Neural-network predictions for possibly hypothetical materials (not calculations):

amorphous B56N37Si7 at 2.313 g/cm³ by ML-r²SCAN+rVV10 (remark: a learned potential made the glass) -> E-modulus 209 GPa
non-crystalline Ta0.85Mg0.1B0.05O2.3 by ML-r²SCAN+rVV10 (remark: a learned potential made the glass) -> E-modulus 92 GPa